Predictions of a model fitted to DFT for materials that may not exist (not first-principles results).

ML-r2SCAN+rVV10 run on a-Ge33Se37Ta30 (remark: a learned potential made the glass) finished: Young's modulus = 63 GPa
ML-r2SCAN+rVV10 run on a-H0.35Si0.27N0.23C0.15 (ρ = 2.212 g/cm³) (remark: a learned potential made the glass) finished: Young's modulus = 125 GPa
ML-r²SCAN run on B16Co65Si13Ti6 metallic glass (remark: a learned potential made the glass; the modulus is about 15% above a fully relaxed glass's) finished: Young's modulus = 185 GPa
ML-r2SCAN+rVV10 run on amorphous Ga63Sn23In14 oxide (remark: a learned potential made the glass) finished: Young's modulus = 124 GPa